Estimated by a model fitted to DFT

| Crystal | Method | Remark | Work per unit area to separate the interface into two free surfaces [J/m²] |
|---|---|---|---|
| film of Tl(0001) (P63/mmc) on MnTe(0001) (P63/mmc) | estimated r²SCAN+rVV10 | this method failed a lab check: work of separation | 0.5 |
| P42/mnm IrO2(100) on P6/mmm NbB2(0001) | estimated r²SCAN+rVV10 | - | 5.4 |
| film of Co2MnGe(100) (Fm-3m) on PbCl2(100) (Pnma) | estimated r²SCAN+rVV10 | this method failed a lab check: work of separation | 1.04 |
| film of Sr(0001) (P63/mmc) on Ho(10-11) (P63/mmc) | estimated r²SCAN+rVV10 | - | 1.38 |